Output of a DFT surrogate for real and hypothetical materials (not first-principles results):

| compound | functional | remark | unrelaxed work of separation [J/m²] |
|---|---|---|---|
| largely disordered Tl$_3$Zr/HfO$_2$ interface, with 7 O/nm² at the interface | ML-DFT-r2SCAN | a learned potential made the glass | 3.45 |